Rough figures, taken from calculations and perturbed at random

approximate HSE06 gives S on O's site next to interstitial Ga in monoclinic Ga2O3 (remark: S_O–Ga_i(+7) may not be converged; S_O(+4) may not be converged; the host may rearrange around S_O(+4)) a pair binding energy for a Fermi level at the host's own trapped hole's level of -2.61 eV.

approximate HSE06 predicts that the Al-on-Ti substitution adjacent to a vacancy left by a missing O atom in rutile (TiO2) (remark: sensitive to the host's soft mode) has a charge-neutral pair binding energy of 3.04 eV.

approximate HSE06 predicts that Ba at a Hf site next to substitutional Mg on the Hf sublattice in monoclinic HfO2 has a binding energy with the Fermi level at the conduction band's bottom of 0.03 eV.

approximate HSE06 predicts that a single B atom replacing C immediately neighbouring an empty C lattice site in 4H-SiC has a binding energy (positive if they attract) (between neutral defects) of 1.93 eV.